These calculated values have been blurred a little, so none is exact

baddeleyite-type hafnia, Hf-site Lu adjacent to Hf-site Si by approximate hybrid DFT (HSE06) (remark: the host may rearrange around Lu_Hf–Si_Hf(+1)) -> (+/0) thermodynamic transition level above the valence band edge 0.26 eV
ZrSiO4 [I41/amd], Al on Si's site next to Y on Zr's site by approximate hybrid DFT (HSE06) -> (-/2-) thermodynamic transition level above the valence band edge 1.21 eV
silicon-I, Sn substitutional adjacent to a Co interstitial by approximate hybrid DFT (HSE06) (remark: at or just beyond a band edge in HSE06) -> (+/0) thermodynamic transition level above the valence band edge 2.01 eV
α-Al2O3 [R-3c], C on Al's site next to La on Al's site by approximate hybrid DFT (HSE06) (remark: C_Al–La_Al(-3) has rearranged away from the named sites; C_Al–La_Al(-4) has rearranged away from the named sites; the host may rearrange around C_Al–La_Al(-4); C_Al–La_Al(-4) may not be converged) -> (3-/4-) thermodynamic transition level above the valence band edge 6.86 eV
HZO (HfZrO4) [Pc], Hf-site Ga adjacent to Hf-site Y, alloy with ordered site occupancy by approximate hybrid DFT (HSE06) -> (-/2-) thermodynamic transition level above the valence band edge 1.15 eV
α-quartz silica [P3_221], Si-site As adjacent to Si-site Mg by approximate hybrid DFT (HSE06) (remark: the host may rearrange around As_Si–Mg_Si(+2); the host may rearrange around As_Si–Mg_Si(+1)) -> (2+/+) thermodynamic transition level above the valence band edge 0.49 eV
monoclinic zirconium dioxide, Zr-site Si adjacent to Zr-site Ta by approximate hybrid DFT (HSE06) -> (2+/+) thermodynamic transition level above the valence band edge 0.56 eV
wurtzite aluminum nitride [P6_3mc], Al-site Li adjacent to Al-site Ti by approximate hybrid DFT (HSE06) -> (0/-) thermodynamic transition level above the valence band edge 0.92 eV
wurtzite gallium nitride, Ga-site Al adjacent to the Ga self-interstitial by approximate hybrid DFT (HSE06) (remark: Al_Ga–Ga_i(+3) has rearranged away from the named sites; the host may rearrange around Al_Ga–Ga_i(+1)) -> (3+/+) thermodynamic transition level above the valence band edge 2.12 eV
diamond (carbon), O substitutional adjacent to a Sn substitutional by approximate hybrid DFT (HSE06) -> (+/0) thermodynamic transition level above the valence band edge 1.59 eV
h-BN [P63/mmc], N on B's site next to interstitial H by approximate hybrid DFT (HSE06) (remark: some electrons of N_B–H_i(-3) may be the host's own; N_B–H_i(-3) may not be converged) -> (2-/3-) thermodynamic transition level above the valence band edge 5.67 eV
zinc-blende indium phosphide, P-on-In antisite adjacent to In-site Sn by approximate hybrid DFT (HSE06) -> (2+/+) thermodynamic transition level above the valence band edge 0.74 eV
2H-WS2 [P63/mmc], Cl on S's site next to interstitial H by approximate hybrid DFT (HSE06) -> (0/-) thermodynamic transition level above the valence band edge 1.17 eV
hafnium silicate (HfSiO4) [I4_1/amd], Si-on-Hf antisite adjacent to a H interstitial by approximate hybrid DFT (HSE06) -> (+/-) thermodynamic transition level above the valence band edge 4.08 eV
2H-molybdenum disulphide, S-site F adjacent to a S-site vacancy by approximate hybrid DFT (HSE06) (remark: at or just beyond a band edge in HSE06) -> (-/2-) thermodynamic transition level above the valence band edge 1.41 eV
beta-silicon nitride, nitrogen–silicon divacancy by approximate hybrid DFT (HSE06) -> (2+/+) thermodynamic transition level above the valence band edge 0.52 eV